Surrogate-model predictions for known or invented materials:

orthorhombic TbHfTaN4 (Pnma) | ML-r2SCAN | electronic permittivity by r2SCAN: 8.6
Mg3Ga8 (C2/m), (001) surface | ML-RPBE | adsorption energy of OH by RPBE: -0.50 eV
monoclinic Rb2TeO4 (P2_1/c) | ML-HSE06 | estimated band gap: 4.25 eV
film of largely disordered HfRu on amorphous ZrO2 | ML-r2SCAN (remark: a learned potential made the glass) | unrelaxed work of separation: 4.33 J/m²